| Compound | Theory | Remark | Unrelaxed work of separation [J/m²] |
|---|---|---|---|
| AgPt on amorphous HfO2 | ML-r²SCAN | a learned potential made the glass | 0.93 |
| Au3Zn on amorphous Al2O3 | ML-r²SCAN | a learned potential made the glass | 0.81 |
| Au3Pt on top of a-ZrO2 | ML-r²SCAN | a learned potential made the glass | 0.69 |
| largely disordered RuSb on top of a-Al2O3, with 7 interfacial O atoms per nm² | ML-r²SCAN | a learned potential made the glass | 1.76 |
| crystalline VWC2 on top of a-Al2O3 | ML-r²SCAN | a learned potential made the glass | 0.92 |
| largely disordered AlZn on top of a-ZrO2 | ML-r²SCAN | a learned potential made the glass | 2.12 |
| crystalline Cr3Mn on top of a-ZrO2 | ML-r²SCAN | a learned potential made the glass | 3.38 |
| NbAu on top of a-Al2O3 | ML-r²SCAN | a learned potential made the glass | 0.96 |
| Y3Pt on top of a-Al2O3, with 7 interfacial O atoms per nm² | ML-r²SCAN | a learned potential made the glass | 3.06 |
| Zr3Sc on amorphous HfO2 | ML-r²SCAN | a learned potential made the glass | 3.84 |
| Bi3W on top of a-Al2O3 | ML-r²SCAN | a learned potential made the glass | 0.19 |
| crystalline V3Hf on top of a-HfO2, with 7 interfacial O atoms per nm² | ML-r²SCAN | a learned potential made the glass | 2.88 |